formula; space group; case; method; migration barrier [eV]
Hf3BeCuC4; P1; C migration by the vacancy mechanism, path: the easiest; ML-r²SCAN on a learned potential's paths; 2.47
trigonal CrPrTeS6; P-31c; V_{Pr} migration, ion charge: 3, path: the easiest; ML-HSE06 on a learned potential's paths; 2.10
orthorhombic SnZnN2; Pna21; interstitial zinc (Zn_{i}) diffusion, ion charge: 2, path: the easiest; ML-r²SCAN on a learned potential's paths; 0.54
monoclinic Er2Na2B2SeO10; P21/c; V_{O} migration, ion charge: -2, path: the easiest; ML-r²SCAN on a learned potential's paths; 0.91
Be3AsN; Pm-3m; Be migration by the vacancy mechanism, charge: 3, path: the easiest; ML-HSE06 on a learned potential's paths; 0.75
Ca2Nb2ZnW3O17; C2/c; Zn migration by the interstitial mechanism, charge: 2, path: the easiest; ML-HSE06 on a learned potential's paths; 0.88
rhombohedral Zr3HfC2; R-3m; V_{C} migration, path: the easiest; ML-r²SCAN on a learned potential's paths; 3.16
cubic HgSe; F-43m; V_{Hg} migration, ion charge: 2, path: the easiest; ML-r²SCAN+rVV10 on a learned potential's paths; 0.71